Estimated by a model fitted to DFT

HfO2 (Pca21), Mg substituting for Hf next to the Li interstitial by estimated HSE06 (remark: shallow levels aren't counted) -> -1/-3 transition level relative to the CBM (downward) 0.12 eV
4H-SiC (P63mc), Fe at a Si site next to P in place of one Si atom by ML-HSE06 (remark: shallow levels aren't counted) -> charge transition level (+1/0) below the conduction band minimum 2.4 eV